Machine-learning estimates, not calculations

1. Im-3m Ta(100) on P4/mmm TaRu(101): estimated r²SCAN+rVV10 work of separation 4.4 J/m2
2. Y2BiO2(101) [I4/mmm] on neodymium oxide (0001) [P-3m1]: estimated r²SCAN+rVV10 (remark: this method failed a lab check: work of separation) work of separation 1.3 J/m2
3. platinum diselenide (0001) [P-3m1] on tungsten(111) [Im-3m]: estimated r²SCAN+rVV10 work of separation 2.2 J/m2
4. molybdenum disilicide (110)/rhodium(001) interface: estimated r²SCAN+rVV10 (remark: this method has passed no lab check, and failed one on pairs that react) work of separation 5.1 J/m2
5. molybdenum(100) [Im-3m] on CdZnTe2(001) [P-4m2] [zincblende (100)]: estimated r²SCAN+rVV10 (remark: this method failed a lab check: work of separation) work of separation 2.3 J/m2
6. indium monotelluride (111) [Fm-3m] on copper(110) [Fm-3m]: estimated r²SCAN+rVV10 work of separation 1.7 J/m2
7. indium arsenide (111)A [F-43m] on gallium antimonide (111)A [F-43m]: estimated r²SCAN+rVV10 work of separation 1.5 J/m2
8. hafnium dihydride (101) [I4/mmm] on Y2BiO2(101) [I4/mmm]: estimated r²SCAN+rVV10 work of separation 1.3 J/m2
9. NbAu2(10-10) [P6/mmm] on boron phosphide (100) [F-43m]: estimated r²SCAN+rVV10 (remark: this method failed a lab check: work of separation) work of separation 4.4 J/m2
10. Pm-3m BaNbO3(111) on P6/mmm ThNi2(10-11): estimated r²SCAN+rVV10 work of separation 2.7 J/m2
11. Pd2B(110) [Pnnm] on lithium(100) [Im-3m]: estimated r²SCAN+rVV10 work of separation 2.4 J/m2
12. niobium gallium carbide (0001) [P6_3/mmc] on praseodymium oxybromide (001) [P4/nmm]: estimated r²SCAN+rVV10 (remark: this method failed a lab check: work of separation) work of separation 0.8 J/m2
13. C2/m NbSb2(10-1) on R-3m LiCoO2(0001): estimated r²SCAN+rVV10 (remark: this method failed a lab check: work of separation) work of separation 0.7 J/m2
14. diiridium phosphide (111) [Fm-3m] on gallium oxide (0001) [R-3c]: estimated r²SCAN+rVV10 (remark: this method failed a lab check: work of separation) work of separation 1.2 J/m2
15. silicon(111) [Fd-3m] on erbium oxyselenide (01-11) [P-3m1]: estimated r²SCAN+rVV10 work of separation 1.5 J/m2
16. triiron aluminide (110) [Fm-3m] on magnesium metavanadate (001) [C2/m]: estimated r²SCAN+rVV10 (remark: this method failed a lab check: work of separation) work of separation 1.9 J/m2